Estimates, from a fitted model

# ML-estimated band gap [eV]; ML-estimated polycrystalline bulk modulus [GPa]; ML-estimated enthalpy of formation ΔH_f [eV/atom]; ML-estimated highest optical mode frequency [cm⁻¹]
Cu(OH)Br (#14): 2.3 31.9 -0.78 2489
Hg2Se4Si: 1.6 40.9 -0.38 429
Ir0.7Rh0.3As2: 1.0 174 -0.52 321
EuCdSnS4: 2.2 43.5 -1.17 349
Fe3Mo4O16F: 2.1 78 -1.91 983
CdAg2SnS4: 1.8 51 -0.43 347
KLiZnO0.8S1.2: 3.7 47.2 -1.56 556
TlSnCl3: 3.4 19.6 -1.13 226
BO8Sb2Tm: 3.6 138 -2.37 1126
BAs0.99Br0.01: 1.8 142 -0.16 715
Cd2Ga4GeTe8Se2: 1.4 35.1 -0.47 258
Sn0.36Ge0.64S: 1.4 36.6 -0.44 318
KRb2Nb3S2O13: 3.5 43.5 -2.32 1116
MoRe0.01Se1.99: 1.4 45.3 -0.80 354
γ-ErH3: 2.5 89 -0.62 1539
KGaP3H5S12: 3.2 13.8 -0.49 1707